ML-r²SCAN0 gives Sn₈Ge₇BaF₄₈ [Fmmm, orthorhombic] a heat of formation of -2.7 eV per atom.
ML-r²SCAN+rVV10 gives C₂₈H₂₆N₄GaO₁₀ [P-1, triclinic] a CBM effective mass of 12 mₑ.
ML-r2SCAN meta-GGA predicts that the (201) Ga₂ZnSrS₅ surface [Cm, monoclinic] has a VBM depth below vacuum of 5.8 eV.
ML-r2SCAN meta-GGA predicts that a neutral vacancy on the Ni sublattice in NiThGe [P6₃/mmc, hexagonal] (Ni-rich) has an E_form of 0.9 eV.
ML-r²SCAN+rVV10 predicts that ScRb₂As₅S₁₂ [P2₁/m, monoclinic] has an effective mass (holes) of 2.1 mₑ.
ML-r2SCAN meta-GGA predicts that Tc in Ni at 900 K has a Gibbs energy of GB segregation of -0.2 eV.
ML-r2SCAN meta-GGA predicts that YMgV10InAu4 [P4/mmm] has a bare plasma frequency ω_pl of 2.4 eV.
ML-HSE06 hybrid DFT gives interstitial Lu in GdLuAl2O6 [Pmn21] (remark: further charges may be stable) a transition level ε(+/0) measured from the VBM of 5.8 eV.
ML-r2SCAN meta-GGA gives Cs₂Sn₂B₂MoO₉ [P2₁, monoclinic] an isotope-pure κ_ph at T = 300 K, averaged over directions (BTE, r2SCAN) of 0.7 W/(m K).
ML-r²SCAN with HSE06 band edges predicts that Ru on O's site in LiPrO2 [P21/c] (remark: further charges may be stable; 4f levels left out) has a transition level ε(0/−) measured from the VBM of 2.9 eV.
ML-r2SCAN meta-GGA gives Cu₄TeW₂Se₁₀ [I-42m, tetragonal] a CBM effective mass of 1.7 mₑ.
ML-DFT-LDA predicts that the (110) Rh₂CeAs₂ surface [P4/nmm, tetragonal] has a work function φ of 4.2 eV.